Surrogate-model predictions

{"compound": "SnO", "space_group": "P4/nmm", "system": "Si(i), q = +4, tetragonal", "method": "surrogate HSE06", "rate-limiting migration barrier [eV]": 1.27}
{"compound": "Si3N4", "space_group": "P63/m", "system": "interstitial Ba atom with charge +2, β-phase", "method": "ML-estimated HSE06", "rate-limiting migration barrier [eV]": 0.19}
{"compound": "ZnS", "space_group": "F-43m", "system": "As(i)(0), zinc-blende", "method": "ML-estimated r2SCAN", "migration barrier [eV]": 0.7}
{"compound": "BeO", "system": "interstitial Cr atoms carrying total charge +1, wurtzite", "method": "ML-predicted r2SCAN", "migration energy [eV]": 1.06}
{"compound": "BN", "space_group": "P63/mmc", "system": "Pd_int^+2, hexagonal", "method": "ML-r2SCAN", "migration energy [eV]": 0.34}
{"compound": "germanium", "system": "Sb_Ge + V_Ge complex with charge -1", "method": "ML-estimated r2SCAN", "energy barrier for diffusion (excluding formation) [eV]": 1.05}
{"compound": "zinc-blende ZnTe", "system": "interstitial Mg with charge +2", "method": "surrogate r2SCAN", "activation energy for migration [eV]": 0.85}
{"compound": "wurtzite AlN", "system": "Te on N moving with a neighbouring V_N carrying total charge 0", "method": "estimated r2SCAN", "migration energy [eV]": 4.98}
{"compound": "Al2O3", "space_group": "C2/m", "system": "Se migration by the vacancy mechanism, θ-phase, on O's site, paired with a vacancy of O, charge -2", "method": "ML-predicted r2SCAN", "diffusion barrier [eV]": 4.64}
{"compound": "Y2O3", "system": "diffusing Sc interstitials, q = +1, bixbyite", "method": "ML-r2SCAN", "rate-limiting migration barrier [eV]": 1.66}
{"compound": "quartz-type GeO2", "system": "B atom at an interstitial site in the +1 charge state", "method": "ML-predicted r2SCAN", "long-range migration barrier [eV]": 1.51}
{"compound": "Si2N2O", "system": "interstitial Hf atoms carrying total charge +1, orthorhombic", "method": "estimated r2SCAN", "diffusion barrier [eV]": 1.07}
{"compound": "WS2", "system": "+1 state of In interstitial, bulk 2H", "method": "surrogate r2SCAN", "energy barrier for diffusion (excluding formation) [eV]": 1.32}
{"compound": "SiC", "space_group": "F-43m", "system": "Cu_Si bound to a nearest-neighbour Si vacancy carrying total charge +2, 3C", "method": "surrogate HSE06", "long-range migration barrier [eV]": 4.48}
{"compound": "InP", "space_group": "F-43m", "system": "Y in interstitial configuration carrying total charge +3, zinc-blende", "method": "ML-predicted HSE06", "migration enthalpy [eV]": 1.63}
{"compound": "Sc2O3", "space_group": "Ia-3", "system": "interstitially diffusing I [+3], bixbyite", "method": "ML-r2SCAN", "migration barrier [eV]": 1.89}
{"compound": "MgO", "system": "Sb on interstitial sites [+1], rock-salt", "method": "estimated r2SCAN", "energy barrier for diffusion (excluding formation) [eV]": 0.85}
{"compound": "ZrO2", "space_group": "P21/c", "system": "Se migration by the interstitial mechanism, monoclinic, charge +2", "method": "ML-estimated r2SCAN", "activation energy for migration [eV]": 2.5}
{"compound": "CdTe", "space_group": "F-43m", "system": "W hopping via vacancies, zinc-blende, on Cd's site, paired with a vacancy of Cd, charge 0", "method": "estimated r2SCAN", "rate-limiting migration barrier [eV]": 1.76}
{"compound": "α-quartz SiO2", "system": "interstitial C atoms [-2]", "method": "ML-r2SCAN", "migration barrier [eV]": 1.73}
{"compound": "zinc-blende GaP", "system": "Cu on the Ga site paired with a Ga vacancy [-5]", "method": "surrogate r2SCAN", "energy barrier for diffusion (excluding formation) [eV]": 1.96}
{"compound": "Cu2O", "space_group": "Pn-3m", "system": "S interstitial in charge state +2, cuprite", "method": "ML-HSE06", "rate-limiting migration barrier [eV]": 0.85}
{"compound": "Au", "space_group": "Fm-3m", "system": "Zn_Au–V_Au pair, fcc", "method": "ML-r2SCAN", "activation energy for migration [eV]": 0.7}
{"compound": "LaAlO3", "system": "interstitial Si atom, q = -2, rhombohedral", "method": "surrogate HSE06", "rate-limiting migration barrier [eV]": 1.32}
{"compound": "GaAs", "space_group": "F-43m", "system": "Hf in interstitial configuration carrying total charge 0, zinc-blende", "method": "ML-predicted r2SCAN", "migration barrier [eV]": 1.58}
{"compound": "SiGe", "space_group": "F-43m", "system": "interstitial O atom in charge state -2, ordered zinc-blende", "method": "surrogate r2SCAN", "rate-limiting migration barrier [eV]": 1.71}
{"compound": "HfO2", "space_group": "Pca21", "system": "interstitial Fe diffusion, polar orthorhombic, charge +2", "method": "estimated r2SCAN", "migration barrier [eV]": 2.66}
{"compound": "rutile TiO2", "system": "Zn_Ti–V_Ti pair, q = -4", "method": "ML-predicted r2SCAN", "activation energy for migration [eV]": 1.75}
{"compound": "Ag", "system": "Nb(Ag) diffusing via V(Ag), fcc", "method": "surrogate r2SCAN", "long-range migration barrier [eV]": 0.73}
{"compound": "bulk 2H-WSe2", "system": "interstitial Ga atom in charge state +1", "method": "ML-r2SCAN", "activation energy for migration [eV]": 1.41}
{"compound": "InGaZnO4", "space_group": "P2/m", "system": "Ta migration by the interstitial mechanism, ordered crystalline, charge +2", "method": "surrogate r2SCAN", "rate-limiting migration barrier [eV]": 1.09}